At the ML-DFT (r2SCAN) level, BaRuZn3 (space group Imma) shows an ε1 at 633 nm of 2. At the ML-r²SCAN+rVV10 level, OsAl2(110) covered by RbTbS2(10-14) shows a shortest interatomic distance across the interface of 2.4 Å. According to ML-DFT (r2SCAN), Hf7O16Pd (space group P1) (for T = 300 K) has a volumetric specific heat at constant volume of 2.8 MJ/(m³ K). According to ML-DFT (r2SCAN), Pd2RhSm3 (space group Cmmm) has an absorptive part of the interband relative permittivity at 3 eV of 9. At the ML-DFT (r2SCAN) level, Co3P9Pa2Th4 (space group I-42d) shows an elastic constant C13 of 85 GPa. At the ML-DFT (r2SCAN) level, BCeO2Se (space group Cmc21) shows a maximum polar LO phonon wavenumber of 1558 cm⁻¹. At the ML-DFT (r2SCAN) level, BeNaP (space group P63/mmc) shows a mean polar LO phonon energy of 40 meV. At the ML-DFT (r2SCAN) level, BaGeN2 (space group Cmce) shows a polaron binding energy for holes of 128 meV.